According to ML-r²SCAN+rVV10, YSF(0001)/hexagonal Si(0001) (remark: this method failed a lab check) has a work of interfacial separation of 1.03 J/m².
According to ML-HSE06, In3AsS3 (Cm) has an electronic contribution to the dielectric constant of 6.37.
According to ML-r²SCAN+rVV10, BL NiCoTe4 (remark: this method failed a lab check) has an interlayer separation energy of 0.712 J/m².
At the ML-r²SCANh level, CaSiP2 (P41212) shows an electronic contribution to the dielectric constant of 8.1.
At the ML-r²SCAN+rVV10 with HSE06 band edges level, a film of Pd(001) on quartz-structured GeO2(0001) shows an electron Schottky barrier of 0.57 eV.
According to ML-r²SCAN, BaMnSc2S5 (Pmc21) has a bulk modulus K of 62 GPa.
At the ML-HSE06 + SOC level, the junction between In0.6875Ga0.3125As0.8125P0.1875 and In0.1875Ga0.8125Sb on a (001) InAs substrate (remark: this method failed a lab check) shows a valence band step from In0.1875Ga0.8125Sb to In0.6875Ga0.3125As0.8125P0.1875 of -0.60 eV.
At the ML-r²SCAN level, ScNiGa2 deposited on c-BN(001) shows an interface energy E_int of 3.31 J/m².
At the ML-r²SCAN level, Cd2ZnTe3 (Cc) shows an ion-clamped dielectric constant (r²SCAN) of 7.61.
At the ML-r²SCAN level, the RhCaHgF6(10-10) surface (P-31c) shows an ionization energy of 5.59 eV.
At the ML-r²SCAN level, HgCuScMg4S7 (Cmcm) (remark: without LO-TO splitting) shows an ω_max(Γ) of 378 cm-1.
At the ML-r²SCAN level, a neutral O monovacancy in CeRa2O4 (I4/mmm) (O-rich chemical potentials) shows a defect formation energy of 5.28 eV.
At the ML-r²SCAN level, the (21-30) surface of Y8Pt (P-62m) shows a γ_surf of 1.03 J/m².
According to ML-r²SCAN, K3PO3Te (P21/m) has an electron effective mass of 0.51 m_e.
At the ML-HSE06 with spin-orbit coupling where it matters, over all directions level, ZnLi2SiTe4 (I-42m) shows an electron effective mass of 0.35 m_e.
At the ML-r²SCAN level, Mn3K2Te6 (C2/m) shows an intrinsic resistivity at 300 K of 102 uOhm cm.
According to ML-r²SCAN, the Pb4CuS8(110) surface (F-43m) has an electron work function of 5.34 eV.
According to ML-r²SCAN+rVV10, amorphous hafnium aluminum oxynitride (Al/(Hf+Al) = 0.45, N/(N+O) = 0.06) (remark: a learned potential made the glass) has a density of 7.24 g/cm3.
According to ML-r²SCAN with HSE06 band edges, RuSb deposited on diamond(110) (remark: this method failed a lab check) has an electron Schottky barrier of 4.31 eV.
According to ML-r²SCAN, Ag2SrGeF8 (P3m1) has an electron effective mass of 0.57 m_e.
According to ML-r²SCAN, an isolated P impurity in body-centered tetragonal indium has a heat of solution ΔH_sol from the pure element of 0.86 eV.
According to ML-r²SCAN with HSE06 band edges, B-site Si in BaAl2O7B2 (R32) (at the chemical potential limit most favorable to the defect) (remark: further charges may be stable) has a formation energy ΔEf with the Fermi level at the center of the bandgap of 2.03 eV.
According to ML-r²SCAN, C3H16As2N2O8 (C2/c) (T/K = 300) has an isotopically pure κph of 1.56 W/m-K.
At the ML-HSE06 level, La4Si2TeSeO8 (P3m1) shows an electronic contribution to the dielectric constant of 4.75.
At the ML-HSE06 level, Hf2Y2S7 (P21/m) shows a predicted E_gap of 1.62 eV.
According to ML-r²SCAN+rVV10 with HSE06 band edges, GaSb(100) contacted by RuAl(100), lattice match 2 (remark: this method failed a lab check) has an electron Schottky barrier of 0.43 eV.
According to ML-HSE06, Ag4CuSr2Fr3F18 (P-1) has an electronic contribution to the dielectric constant of 3.99.
At the ML-r²SCAN with HSE06 band edges level, S-site As in Ag2SrSiS4 (I222) (at the chemical potential limit most favorable to the defect) (remark: further charges may be stable) shows a formation energy ΔEf with the Fermi level at the center of the bandgap of 0.66 eV.
At the ML-r²SCAN level, BeLi2GeSe4 (I-42m) shows an electronic contribution to the dielectric constant of 5.66.
At the ML-RPBE level, the (10-10) surface of Hf2Zr6InGa3 (P-3m1) shows a RPBE adsorption energy of C of 0.82 eV.
At the ML-r²SCAN level, HAuAl2O4 (P-6m2) shows a total (electronic + ionic) dielectric constant of 9.6.
According to ML-r²SCAN+rVV10 with HSE06 band edges, WS2(0001) contacted by Hf3Te2(001) (remark: this method failed a lab check) has an electron Schottky barrier of 0.50 eV.